Estimates, from a fitted model

# ML-estimated fundamental gap [eV]; ML-estimated heat of formation [eV atom⁻¹]; ML-estimated Debye temperature [kelvins]; ML-estimated Young's modulus E [GPa]; ML-estimated total thermal conductivity [W/(m K)]
AsKSe5Sn: 1.60 -0.51 161 24.6 0.72
Rb3CdI5: 3.86 -1.42 102 13.6 0.478
Nb2O8S3: 2.84 -1.88 313 59 3.32
Hf3Nd4O12: 5.04 -3.86 431 221 2.45
Cs4I12Pd3Zn: 1.15 -0.96 106 15.4 0.479
AgAl0.06In0.94Se2: 1.37 -0.48 170 38.3 0.76
EuCu0.9Ba2.1Fe4O12 (space group Im-3): 0.77 -2.13 445 182 2.81
BaLa2O14W5: 0.95 -2.64 380 183 2.99
S2Sc: 1.80 -1.80 392 98 4.18
Ga3K3S20Sn7: 2.61 -0.81 219 37.4 1.12
RuO0.75S1.17: 1.41 -0.87 506 299 12.0
Ca0.01Bi1.99Se3: 0.32 -0.30 180 48.9 1.21
Cs2ErS2Tb5Te8: 1.32 -1.73 172 47.4 0.68
K2CoBr4: 3.33 -1.48 151 17.9 1.00
AgKS3Zr: 1.88 -1.37 235 54 0.90
Zn0.03Ga0.99P0.97Se0.01: 2.28 -0.52 432 132 38.1
MgY2Te4: 1.72 -1.46 189 43.2 1.77
Br8Ta3: 0.72 -1.03 149 33.6 1.43
Li0.72Zn0.28Ge1.5Ga0.5N3: 3.50 -0.53 617 219 14.3
CdCu2Ge0.6Au0.4S4: 1.49 -0.45 266 68 1.32
B2Be2CaClKO6: 7.00 -2.87 509 96 2.68
BiCdIS2: 1.75 -0.54 173 44.2 0.58
As2Ge2Se3Te2: 0.92 -0.20 208 52 0.68
LaV0.9P0.1O3: 1.02 -3.26 460 194 3.53